Values estimated by a neural network for known or invented materials (not first-principles results)

Task: estimate the ML-DFT-HSE06 result for C10H17O2PS (space group C2).
Answer: predicted Eg 5.3 eV

Q: What does ML-r2SCAN on a learned potential's paths give for Mo diffusion via vacancies in Nb6Al2Mo4C3 (space group P-3m1) (path: the easiest)?
A: The migration energy barrier is 2.9 eV.